ML-DFT (r2SCAN) predicts that AcF₃ [P6̄2c] has an electronic permittivity by r2SCAN of 2.57.
ML-r2SCAN+rVV10 gives CuGaP [Cmmm] a shear modulus of 36.9 GPa.
ML-r2SCAN with HSE06's shift gives glassy HfO₂–TiO₂–Al₂O₃ (50.8 mol% HfO₂, 43.4 mol% TiO₂, 5.8 mol% Al₂O₃) (remark: a learned potential made the glass; this method failed a lab check) an estimated Tauc gap of 4.24 eV.
ML-r2SCAN+rVV10 with HSE06 band edges gives monolayer ZrSe3 on Ru(0001) (remark: this method failed a lab check) an electron barrier of 0.18 eV.
ML-DFT (r2SCAN) gives Ba2La2SnP2O12 [P-1] (at 300 K) an isotopically pure lattice thermal conductivity of 1.49 W/(m K).
ML-DFT (r2SCAN) gives Mn₃Pd₃As₂P [P6̄2m] a shear modulus of 36.3 GPa.
ML-r2SCAN, quasi-harmonic to first order predicts that BaCaF₄ [I4₁/amd] has a mean linear thermal expansion at 300 K by r2SCAN of 19.7 10⁻⁶/K.
ML-r2SCAN+rVV10 gives glassy Y₂O₃–HfO₂ (52.7 mol% Y₂O₃, 47.3 mol% HfO₂) (remark: a learned potential made the glass) a Young's modulus of 122 GPa.
ML-r2SCAN+U gives NaSrGaO3 [Cc] (remark: without LO-TO splitting) a highest zone-center phonon of 711 cm⁻¹.
ML-DFT (r2SCAN) predicts that Yb on Ge(001) has an interface energy of -1.82 J/m².
ML-DFT (r2SCAN) predicts that the (231) surface of SeOsGe [Ima2] has a surface energy of 1.23 J/m².
ML-hybrid DFT (HSE06) predicts that glassy Si₂₁As₁₉Te₁₄S₄₆ (at.%) (remark: a learned potential made the glass) has an estimated gap without tail states of 2.49 eV.
ML-r2SCAN+U gives the (110) NaBe₂BiO₆ surface [C2/c] (from the bulk band edges) an ionization energy of 6.93 eV.
ML-r2SCAN+rVV10 gives Ta-terminated Ta₂AlC(0001) with a Rh(111) overlayer (remark: this method failed a lab check) a work of separation of 6.32 J/m².
ML-DFT (r2SCAN) predicts that Y3Sc2Sb3 [P63/mcm] has an estimated band gap of 0.00 eV.
ML-DFT (r2SCAN) gives the (001) surface of La3Ca2Al3 [Cmcm] a work function of 3.00 eV.